Neural-network predictions for real and hypothetical materials (not simulated directly).

crystal; theory; remark; hole barrier from the first layer into the second [eV]
Ge₀.₉₃₇₅Si₀.₀₆₂₅/Ge₀.₄₃₇₅Si₀.₅₆₂₅ heterojunction on Si(001); ML-HSE06 + spin-orbit coupling; this method failed a lab check; 0.53
AlP₀.₇₅As₀.₂₅/Al₀.₁₂₅Ga₀.₈₇₅As₀.₇₅Sb₀.₂₅ heterojunction on GaAs(110); ML-HSE06 + spin-orbit coupling; this method failed a lab check; -1.18
AlSb₀.₃₇₅As₀.₆₂₅/GaAs₀.₁₈₇₅P₀.₁₈₇₅Sb₀.₆₂₅ heterojunction on GaAs(001); ML-HSE06 + spin-orbit coupling; this method failed a lab check; -0.62
MgSe₀.₀₆₂₅S₀.₉₃₇₅/Si₀.₅Ge₀.₄₃₇₅Sn₀.₀₆₂₅ heterojunction on GaAs(110); ML-HSE06 + spin-orbit coupling; this method failed a lab check; -2.42
GaP₀.₃₇₅As₀.₆₂₅/AlP₀.₆₈₇₅As₀.₃₁₂₅ heterojunction on GaP(001); ML-HSE06 + spin-orbit coupling; this method failed a lab check; 0.81
InAs0.25P0.75/In0.3125Al0.6875As0.875Sb0.125 on GaP(001); ML-HSE06 + spin-orbit coupling; this method failed a lab check; -0.16
InP₀.₆₈₇₅As₀.₃₁₂₅/Ga₀.₄₃₇₅In₀.₅₆₂₅As heterojunction on GaSb(110); ML-HSE06 + spin-orbit coupling; this method failed a lab check; -0.28
Al₀.₈₇₅In₀.₁₂₅Sb/Ge₀.₆₅₆₂₅Si₀.₃₄₃₇₅ heterojunction on Si(001); ML-HSE06 + spin-orbit coupling; this method failed a lab check; 0.48
Ga₀.₇₅In₀.₂₅Sb/Al₀.₀₆₂₅In₀.₉₃₇₅As heterojunction on InAs(001); ML-HSE06 + spin-orbit coupling; this method failed a lab check; 0.73
Al₀.₂₅Ga₀.₇₅As₀.₂₅P₀.₇₅/Ge₀.₅₉₃₇₅Si₀.₄₀₆₂₅ heterojunction on Al₀.₃₁₂₅Ga₀.₆₈₇₅P(001); ML-HSE06 + spin-orbit coupling; this method failed a lab check; -0.82
In₀.₁₂₅Al₀.₁₂₅Ga₀.₇₅As₀.₃₇₅Sb₀.₆₂₅/Al₀.₃₇₅In₀.₆₂₅As heterojunction on AlAs₀.₂₅Sb₀.₇₅(001); ML-HSE06 + spin-orbit coupling; this method failed a lab check; 0.53
InP₀.₆₂₅As₀.₃₇₅/In₀.₁₂₅Al₀.₂₅Ga₀.₆₂₅As₀.₀₆₂₅P₀.₀₆₂₅Sb₀.₈₇₅ heterojunction on InP(001); ML-HSE06 + spin-orbit coupling; this method failed a lab check; -0.87
In₀.₀₆₂₅Al₀.₉₃₇₅As₀.₆₈₇₅P₀.₃₁₂₅/Sn₀.₁₂₅Si₀.₈₇₅ heterojunction on GaAs(001); ML-HSE06 + spin-orbit coupling; this method failed a lab check; -0.71
zinc oxide/Al₀.₈₁₂₅In₀.₁₈₇₅N heterojunction on GaN(0001); ML-HSE06 + spin-orbit coupling; this method failed a lab check; 0.39
ZnTe₀.₉₃₇₅S₀.₀₆₂₅/Zn₀.₇₅Hg₀.₂₅Te heterojunction on GaSb(110); ML-HSE06 + spin-orbit coupling; this method failed a lab check; -0.24
aluminum arsenide/Mg₀.₃₁₂₅Hg₀.₆₈₇₅S heterojunction on Ge(110); ML-HSE06 + spin-orbit coupling; this method failed a lab check; 0.52
Ga₀.₆₈₇₅In₀.₃₁₂₅As/Ga₀.₃₇₅In₀.₆₂₅P heterojunction on InP(001); ML-HSE06 + spin-orbit coupling; this method failed a lab check; 0.36
Ga₀.₅Al₀.₅P/Al₀.₀₆₂₅Ga₀.₉₃₇₅As₀.₇₅P₀.₂₅ heterojunction on GaAs(110); ML-HSE06 + spin-orbit coupling; this method failed a lab check; -0.52
indium phosphide/In₀.₄₃₇₅Al₀.₄₃₇₅Ga₀.₁₂₅As₀.₃₁₂₅P₀.₆₈₇₅ heterojunction on InP(110); ML-HSE06 + spin-orbit coupling; this method failed a lab check; -0.07
Al₀.₉₃₇₅In₀.₀₆₂₅Sb/Mg₀.₃₁₂₅Zn₀.₆₈₇₅Te heterojunction on InP(110); ML-HSE06 + spin-orbit coupling; this method failed a lab check; 0.74
In₀.₄₃₇₅Ga₀.₅₆₂₅As₀.₃₇₅Sb₀.₆₂₅/Ga₀.₄₃₇₅Al₀.₅₆₂₅Sb heterojunction on In₀.₇₅Al₀.₂₅As(001); ML-HSE06 + spin-orbit coupling; this method failed a lab check; 0.08
In0.625Ga0.375P/AlAs0.125P0.875 on GaP(110); ML-HSE06 + spin-orbit coupling; this method failed a lab check; 0.79
Ga₀.₁₈₇₅Al₀.₈₁₂₅As/In₀.₄₃₇₅Al₀.₅₆₂₅As₀.₈₇₅Sb₀.₁₂₅ heterojunction on GaAs(110); ML-HSE06 + spin-orbit coupling; this method failed a lab check; -0.61
Al₀.₂₅Ga₀.₇₅As₀.₅₆₂₅Sb₀.₄₃₇₅/Hg₀.₀₆₂₅Mg₀.₉₃₇₅S₀.₆₈₇₅Te₀.₃₁₂₅ heterojunction on InP(001); ML-HSE06 + spin-orbit coupling; this method failed a lab check; 1.32